Learned estimates of DFT results for known or invented materials (not first-principles results).

amorphous Sb13Te87 by an ML model of a learned potential => density 6.04 g/cm3
Ir3Cd/HfO2, with 4.5 O/nm² at the interface by ML-DFT (r2SCAN) (remark: a learned potential made the glass) => unrelaxed interfacial separation energy per unit area 2.57 J/m^2
Sc6SnSe2S3 (Pm-3m) by ML-DFT (r2SCAN) => formation energy from the elements -1.74 eV/atom
melt-quenched amorphous silicon tantalum oxynitride (Ta/(Si+Ta) = 0.1, N/(N+O) = 0.05) by ML-hybrid DFT (HSE06) (remark: a learned potential made the glass) => estimated bandgap with tail states 4.55 eV
SiGe(001) contacted by CrSi by ML-r2SCAN with HSE06 band edges (remark: this method failed a lab check) => Schottky barrier to the conduction band 0.73 eV
Na(110) [Im-3m] on AgScO2(01-12) [R-3m] by ML-r2SCAN+rVV10 (remark: this method failed a lab check) => ideal work of separation (W_sep) 0.86 J/m^2
monoclinic As2 Rb4 Se5 (Cm, No. 8) by ML-r2SCAN+rVV10 => rigidity modulus 7.0 GPa
AgCl(110) [Fm-3m] grown on Dy2O3(110) [Ia-3] by ML-r2SCAN+rVV10 with HSE06 band edges (remark: 4f levels left out) => valence band offset of AgCl with respect to Dy2O3 1.40 eV